These notes report only estimates from a machine-learned model of what the named methods would give, not calculations or measurements. Some random noise has been added.

Estimated r2SCAN | the interface between Cu3Au(111) and Al-ended Ti2AlN(0001) (211 MAX structure) containing an amount of N equivalent to 0.44 ML (remark: not checked against measurements) | relaxed separation work | 1.53 J/m²
With the estimated r2SCAN functional, the relaxed separation work (lower of the values for leaving the impurity on the film or on the substrate) for the interface between Cu(111) and SrO-ended cubic perovskite-type SrTiO3(001) containing Mg at a dose of 9.2e14 cm^-2 (remark: not checked against measurements) works out to 1.13 J/m².
In estimated r2SCAN, the relaxed work of adhesion associated with Zn(0001) deposited over F impurities at 1.3e15 cm⁻² on MoSi2(110) (molybdenum disilicide structure) (remark: not checked against measurements) is 0.74 J/m2.
At the estimated r2SCAN+rVV10 level, the work of separation (relaxed separated slabs minus the joined interface, per unit area, with the impurity on its preferred side) for the W(110)/CaZrO3(001) (orthorhombic perovskite structure) interface with Cr at a coverage of 0.75 ML (remark: this method failed a lab check: a work of adhesion's change between two substrates) is about 2.1 J/m².
For a layer of Zn(0001) on a substrate of SiO2(100) (rutile structure) with a sheet density of 1.1e15 O atoms per cm² sandwiched between them (remark: this method failed a lab check: a work of adhesion's change between two substrates), the relaxed separation work (lower of the values for leaving the impurity on the film or on the substrate) expected from estimated r2SCAN+rVV10 is 0.6 J/m2.
The predicted relaxed separation work (lower of the values for leaving the impurity on the film or on the substrate) for Al(111) deposited over S impurities at 9.0e14 cm⁻² on AlF3(01-12) (rhombohedral trifluoride structure) (remark: this method failed a lab check: a work of adhesion's change between two substrates), using estimated r2SCAN+rVV10, is 0.54 J/m2.
The estimated r2SCAN+rVV10 result for the interfacial work of separation of TiO2-ended BaTiO3(001) (cubic perovskite structure) coated with Nb(110), with Zr at 8.4 atoms per nm² at the boundary (remark: this method failed a lab check: a work of adhesion's change between two substrates) is 3.06 J/m².
Question: For the interface between Zn(0001) and orthorhombic perovskite-type LaScO3(100) containing S at a dose of 6.6e14 cm^-2 (remark: not checked against measurements), what is the relaxed separation work (lower of the values for leaving the impurity on the film or on the substrate) in estimated r2SCAN? Answer: 0.7 J/m2.
Based on estimated r2SCAN, the relaxed interfacial work of separation for an overlayer of Ga(010) on W2C(111) (ζ-Fe2N structure) with C at 8.2 atoms per nm² at the buried interface (remark: not checked against measurements) is estimated at about 1.69 J/m2.
Note that the estimated r2SCAN relaxed work of adhesion for the Cu(111)-on-Nb-ended NbB2(0001) (aluminium diboride structure) interface carrying Zr at a dose of 1.3e15 cm^-2 (remark: not checked against measurements) is about 2.6 J/m2.
The estimated r2SCAN functional places the relaxed work of separation (impurity left on the energetically preferred surface) for an overlayer of Au(111) on IrO2(110) (rutile structure) with 1.3e15 P atoms per square centimetre at the buried interface (remark: not checked against measurements) at 0.99 J/m².
At the estimated r2SCAN level, the relaxed work of separation for an interface holding 5.7 H atoms per square nanometre between Pd(001) and C-ended WC(0001) (tungsten carbide structure) (remark: not checked against measurements) is 3.4 J/m².
Using estimated r2SCAN, we find that the interfacial work of separation (both surfaces relaxed, impurity retained by the one that binds it more strongly) for an interface holding B impurities at 1.1e15 cm⁻² between Ir(111) and Ru-ended caesium chloride-type RuSi(111) (remark: not checked against measurements) is 4.0 J/m2.
When Zr-ended 211 MAX-type Zr2SnC(0001) covered first with O at 8.7 atoms per nm² and then with Tl(0001) (remark: not checked against measurements) is treated with estimated r2SCAN, the work of separation (relaxed separated slabs minus the joined interface, per unit area, with the impurity on its preferred side) is 0.6 J/m2.
